Rough figures, taken from calculations and perturbed at random.

Using approximate HSE06+SOC, we find that the valence band step from the second layer to the first layer for the aluminum arsenide/AlSb0.125As0.875 heterojunction on GaAs(110) is about -0.36 eV.
The approximate dielectric-dependent hybrid+SOC number for the valence band step from the second layer to the first layer of the β-In0.25Al0.75GaO3/β-Ga1.5Al0.5O3 heterojunction on β-Ga2O3(−201) (remark: this method failed a lab check: barrier for holes) is 0.16 eV.
With the approximate HSE06+SOC functional, the valence band step from the second layer to the first layer for the In0.1875Ga0.8125As0.4375Sb0.5625/ZnTe0.75Se0.25 heterojunction on GaSb(110) works out to about 0.6 eV.
At the approximate HSE06+SOC level, the valence band step from the second layer to the first layer for In0.4375Ga0.5625As0.0625P0.9375/In0.625Ga0.375P on GaAs(001) is 0.1 eV.
Property: valence band step from the second layer to the first layer; system: the Al0.75Ga0.25As0.875P0.125/gallium arsenide heterojunction on GaAs(110); approximate HSE06+SOC value: about -0.51 eV.
When the In0.25Al0.75As0.625Sb0.375/AlSb0.75As0.25 heterojunction on AlAs0.25Sb0.75(110) is treated with approximate HSE06+SOC, the valence band step from the second layer to the first layer is 0.03 eV.
Next is In0.3125Al0.6875As0.8125P0.1875/GaAs on GaAs(001), where approximate HSE06+SOC puts the valence band step from the second layer to the first layer at about -0.3 eV.
Applied to the Ge0.84375Si0.15625/Ge0.59375Si0.40625 heterojunction on Ge(001), approximate HSE06+SOC gives the valence band step from the second layer to the first layer as about 0.18 eV.
When In0.125Al0.875As/AlAs on GaAs(001) is treated with approximate HSE06+SOC, the valence band step from the second layer to the first layer is 0.01 eV.
What does approximate HSE06+SOC give for the valence band step from the second layer to the first layer of the Ga0.5625In0.4375As/Ga0.1875In0.8125P heterojunction on InP(001)? about 0.3 eV.
Going by approximate HSE06+SOC, the valence band step from the second layer to the first layer for the AlP0.0625As0.9375/In0.125Al0.875As0.375P0.625 heterojunction on GaAs(001) should be 0.16 eV.
The valence band step from the second layer to the first layer obtained with approximate HSE06+SOC for the Zn0.125Cd0.875S0.1875Se0.5Te0.3125/CdSe0.5625S0.4375 heterojunction on ZnTe(001) is about 0.6 eV.
Note that the approximate HSE06+SOC valence band step from the second layer to the first layer for the In0.375Ga0.625As0.125P0.875/Al0.8125Ga0.1875As0.5625P0.4375 heterojunction on GaAs(001) is 0.21 eV.
For a system consisting of the InP0.75As0.25/Al0.8125In0.1875As heterojunction on InP(001), the approximate HSE06+SOC valence band step from the second layer to the first layer is 0.1 eV.
Applied to the aluminum arsenide/Ga0.4375In0.5625P heterojunction on GaAs(001), approximate HSE06+SOC gives the valence band step from the second layer to the first layer as about -0.1 eV.
This section concerns the InP0.625As0.375/indium arsenide heterojunction on GaP0.0625Sb0.9375(001), whose valence band step from the second layer to the first layer in approximate HSE06+SOC is -0.1 eV.
For reference, the approximate HSE06+SOC valence band step from the second layer to the first layer for the gallium arsenide/In0.4375Al0.1875Ga0.375P heterojunction on GaAs(110) is about 0.83 eV.
